Neural-network predictions for materials that may not exist (not calculations)

* In3Y5O12 (Ia-3d, cubic), F_i: ML-r²SCAN, against HSE06's band edges ionization energy of the deepest defect level, measured from the nearer band edge 1.3 eV